triclinic CuC3H6Te3I (P-1) by ML-r2SCAN+rVV10 => hole mass 1.44 m_e